Estimates, from a fitted model

# ML-estimated formation enthalpy [eV/atom]; ML-estimated atomic volume [Å³]; ML-estimated point of fusion [K]; ML-estimated thermal conductivity [W/m·K]
Co₄Sr₅, 0.09 33.2 859 1.6
Al5As4P, -0.65 22.2 1991 26
YAg2, -0.29 21.1 1376 61
SrSi3, -0.29 20.6 1228 10
CuF, -1.20 13.38 867 2.3
MoAl₂MnCaO₈, -2.82 13.64 1618 2.2
Zr₄Cl₂S, -1.44 21.1 1621 3.0
Zn₃RbCCl₈, -1.36 26.1 528 0.64
I4/m PdNi₄, -0.03 11.78 1613 120
CrPbO2, -1.70 13.92 1740 27
HfLi₂O₃, -3.09 10.23 2058 3.9
W₂SeO₇, -1.77 14.09 1073 2.5
Lu2SrSe4, -2.13 26.5 1848 1.8
FeH8SeO8, -1.09 9.45 525 1.6
Zr₂Nd, -0.06 26.6 1521 11
CeSi₂Se₆, -1.03 26.9 1243 1.3
Rb2Mo2Se7, -0.71 29.9 869 1.0
I4/mcm NaSe₃, -0.48 26.5 581 1.0
Al2Cr, -0.16 14.32 1515 13
Y₂H₁₇, -0.15 8.39 457 3.0
Ge₇O₂₄Sr₈Zr, -2.78 14.15 1831 2.1
MnCu, -0.02 13.33 1332 50
P21/c I3Au, -0.06 37.5 499 0.71
PrLiRb₂Br₆, -2.11 33.7 899 0.47